Estimated by a model fitted to DFT

estimated HSE06 gives a single F interstitial paired with Mn at a site normally held by Zn at nearest-neighbour distance in wurtzite ZnO (remark: shallow levels aren't counted) a transition level for +2/+1 relative to the VBM of 0.08 eV.

ML-HSE06 predicts that C substituting for Zr and a single N interstitial side by side in monoclinic ZrO2 (space group P21/c) has a binding energy (positive if they attract) (C_Zr(-2) + N_i(-2) → C_Zr–N_i(-4)) of 0.92 eV.

estimated HSE06 gives a vacancy of Al next to interstitial Li in wurtzite AlN a binding energy for E_F pinned at the valence band's top of 0.44 eV.

surrogate HSE06 gives Zn on the Si site beside substitutional P on the Si sublattice in hafnon, HfSiO4 an energy gain upon P_Si(+1) + Zn_Si(-2) → P_Si–Zn_Si(-1) of 0.69 eV.

surrogate HSE06 gives substitutional Ga on the Ti site directly beside Ag substituting for Ti in rutile TiO2 (space group P42/mnm) (remark: shallow levels aren't counted) a E_C − ε(-1/-2) of 2.67 eV.

estimated r2SCAN predicts that Ta_int in charge state +3 in InGaZnO4 (space group P2/m) (ordered crystalline) has a migration barrier of 1.1 eV.

surrogate HSE06 predicts that Be on Ga's site next to interstitial Ga in hexagonal GaN has an equilibrium binding energy at mid-gap of 4.18 eV.

ML-predicted HSE06 predicts that Hf at a Ge site next to a Mg atom occupying a Ge site in diamond-cubic Ge (space group Fd-3m) has a binding energy (positive if they attract) (Hf_Ge(0) + Mg_Ge(-2) + 2 h⁺ → Hf_Ge–Mg_Ge(0)) of 0.37 eV.

ML-estimated HSE06 predicts that In on Ga's site next to interstitial N in β-Ga2O3 (remark: shallow levels aren't counted) has a +2/+1 thermodynamic level below the CBM of 3.01 eV.

ML-estimated HSE06 predicts that the W_Hf-Be_i complex in monoclinic HfO2 (space group P21/c) has a binding energy (positive if they attract) (W_Hf(-1) + Be_i(0) → W_Hf–Be_i(-1)) of 0.76 eV.

ML-estimated HSE06 gives the Nb_Si-Y_Si pair in alpha-quartz SiO2 an energy gain upon Nb_Si(0) + Y_Si(-1) → Nb_Si–Y_Si(-1) of 0.34 eV.

surrogate HSE06 gives interstitial O in the -2 charge state in BAs (space group F-43m) (zinc-blende) a hopping barrier for long-range diffusion of 1.87 eV.